According to ML-DFT (r2SCAN), Ca2CuAl2 (C2/m) has a reflectance at 550 nm of 60.9 %.